These calculated values have been blurred a little, so none is exact

monoclinic HfO2 [No. 14], interstitial Ni diffusion, net charge 0 | approximate r2SCAN | 2D migration barrier in the (1 0 0) plane: 1.51 eV